Surrogate-model predictions

{"formula": "orthorhombic Ru4Si3 (001) covered by orthorhombic Cr3C2 (001)", "xc": "ML-predicted r2SCAN+rVV10", "work of separation (WoS) [J m⁻²]": 4.96}
{"formula": "R-3 CaSnO3(0001) on F-43m InSb(111)A", "xc": "ML-predicted r2SCAN+rVV10", "work of separation (WoS) [J m⁻²]": 0.78}
{"formula": "Pnnm Ti2Se(100) on Pm-3m ScPt(110)", "xc": "ML-predicted r2SCAN+rVV10", "work of separation (WoS) [J m⁻²]": 2.56}
{"formula": "F-43m BN(100) on Pm-3m SrZrO3(100)", "xc": "ML-predicted r2SCAN+rVV10", "work of separation (WoS) [J m⁻²]": 2.85}